Estimates for ideal, clean interfaces

[ML-predicted r2SCAN+rVV10] LaSn₃(110) (Pm3̄m) deposited on NbSi₂(101̄0) (P6₂22): work of separation = 2.45 J/m²
[ML-predicted r2SCAN+rVV10] RbAu(110) (Pm3̄m) deposited on SrIn₂P₂(101̄0) (P6₃/mmc): work of separation = 0.51 J/m²
[ML-predicted r2SCAN+rVV10] NiAl(111) (Pm3̄m) deposited on ThNi₂(0001) (P6/mmm): work of separation = 4.74 J/m²
[ML-predicted r2SCAN+rVV10] Pnma Ni2Ge(001) on Pnma Ca2Si(100) (remark: this method failed a lab check: work of separation): work of separation = 2.23 J/m²
[ML-predicted r2SCAN+rVV10] Sr(101̄1) (P6₃/mmc) deposited on TaSi₂(0001) (P6₄22): work of separation = 1.83 J/m²
[ML-predicted r2SCAN+rVV10] Ibam SiSe2(010) on Fd-3m MgRh2O4(100): work of separation = 1.84 J/m²
[ML-predicted r2SCAN+rVV10] Ti₂Se(010) (Pnnm) deposited on SrTl(110) (Pm3̄m): work of separation = 1.7 J/m²
[ML-predicted r2SCAN+rVV10] ZnGeP₂(110) (I4̄2d) deposited on AgAlS₂(110) (I4̄2d): work of separation = 0.97 J/m²